Estimates, from a fitted model

For each compound: ML-estimated electrical resistivity [μΩ cm]; ML-estimated volume per atom [Å³ per atom]; ML-estimated Debye temperature [K]
Co4Pr3Sn4 = 110 21 280
Co5SiB2 = 67 9.4 530
CNdNi2Zn2 = 45 14.4 330
IrO2Pd = 11 12.1 330
Zr2Sb0.82P0.18C [P63/mmc] = 69 17.5 420
Ti2SiC = 26 12.8 710
Au3Ir7Tb = 49 16.1 250
Ca3Ga13Rh4 = 51 17.2 320
As3CrLa = 140 20 280
tetragonal GaLa2Ni2 [P4/mbm, No. 127] = 90 21 220
CeFe2P2 = 150 15.4 410
Fe3Te4 = 490 21 190
NbPdSn = 110 17.8 250
CoSiNi4 = 28 10.9 430
Ga5PtY = 27 18.2 310
Cu7Dy3In3 = 22 17.7 280
LaPtIn3.7Zn0.3 = 35 23 220
Hf4Mn2O = 140 16.4 270
Nb5Te3 = 140 21 270
CuOTaY = 66 15.4 300
Bi2LaSe3 = 150 29 180
Nb2PrW14 = 24 16.9 310
Al9Fe2Pt = 130 14.9 470
AsOs2 = 120 14.8 330